Properties predicted by machine learning for real and hypothetical materials.

ML-r2SCAN with HSE06 band edges gives the La$_5$Si$_3$/GaN(0001) contact (remark: this method failed a lab check) an electron injection barrier of 0.42 eV.

ML-r2SCAN+U gives a (130) slab of Na$_2$NiSe$_2$ in Cmc2$_1$ an ionization potential (IP) of 4.27 eV.

ML-r2SCAN+rVV10 gives AlGeSe$_3$ in bilayer form (remark: this method failed a lab check) an energy per unit area required to separate the layers of 0.249 J m-2.

an ML model of a dielectric-dependent hybrid+SOC predicts that Ba0.5Sr0.5HfO3/LaAl0.5In0.5O3 on CaZrO3(001) (remark: this method failed a lab check) has a valence band offset of Ba$_{0.5}$Sr$_{0.5}$HfO$_3$ with respect to LaAl$_{0.5}$In$_{0.5}$O$_3$ of -0.37 eV.

ML-r2SCAN meta-GGA predicts that the (131) surface of Bi5Pb in Cmmm has an E$_{ads}$ of H$_2$O (r2SCAN) of -0.24 eV.

ML-r2SCAN+rVV10 on a learned potential's paths predicts that migration of the La vacancy in Ba$_3$La$_2$Sb$_4$ in P4$_1$ (ion charge: 3, path: the easiest) has a diffusion energy barrier of 1.56 eV.

ML-r2SCAN meta-GGA predicts that crystalline NbZr on amorphous ZrO2 (remark: a learned potential made the glass) has a work of separation with slabs frozen at the interface geometry of 3.96 J m-2.

ML-r2SCAN with HSE06's shift gives amorphous Zr76Hf24 oxynitride with 58% N (remark: a learned potential made the glass; this method failed a lab check) an estimated E$_g$ (Tauc) of 2.89 eV.

ML-r2SCAN meta-GGA gives Al5Si2SbTe4PbS in P-42m an E$_{form}$ of -0.38 eV/atom.

ML-HSE06+SOC predicts that In$_x$Al$_{1-x}$As (x = 0.6875)/Al$_{0.5}$Ga$_{0.5}$As$_{0.375}$Sb$_{0.625}$, pseudomorphic on GaSb(110) (remark: this method failed a lab check) has a valence band offset of In$_{0.6875}$Al$_{0.3125}$As with respect to Al$_{0.5}$Ga$_{0.5}$As$_{0.375}$Sb$_{0.625}$ of -0.37 eV.

ML-r2SCAN+rVV10 with HSE06 band edges gives RuGa$_2$(010) [Fddd] contacted by TaMoN(001) [P4/nmm] (remark: this method failed a lab check) an electron injection barrier of 0.82 eV.

ML-r2SCAN meta-GGA predicts that LiLa$_3$Ti$_2$O$_9$ in P2$_1$/c has a static dielectric constant of 44.8.